Crystal & Symmetry & Case & Method & Remark & Result \\
\hline
P4/mbm Nb3B2(100) on Fd-3m ZnFe2O4(110) & - & - & ML-r2SCAN+rVV10 with HSE06 band edges & this method failed a lab check & Φ_Bn 0.9 eV \\
amorphous Si75Y14Al11 oxide & - & - & ML-r²SCAN & a learned potential made the glass & ΔE_f -3.0 eV/atom \\
Mg4In3GaF20 & P63mc & - & ML-r2SCAN and r2SCAN+rVV10 & - & optical dielectric constant 2.1 \\
Ag & - & dilute-limit W incorporation & ML-r²SCAN & - & ΔH_sol (elemental solute reference) 3.4 eV \\
ZrAl3/AlGaN2(000-1) Schottky contact & - & - & ML-r²SCAN & - & interfacial energy 0.5 J m⁻² \\
Na2Sr6Si3Hg14Au9 & P4mm, tetragonal & - & ML-r²SCAN & - & ΔE_f -0.4 eV/atom \\
C10H8CdN2O4S & P-421m, tetragonal & interstitial carbon diffusion, ion charge: 2, path: the easiest & ML-r2SCAN+U on a learned potential's paths & - & migration energy barrier 0.7 eV \\
Th2N2Te & I4/mmm & - & ML-r²SCAN & - & low-frequency dielectric constant 32 \\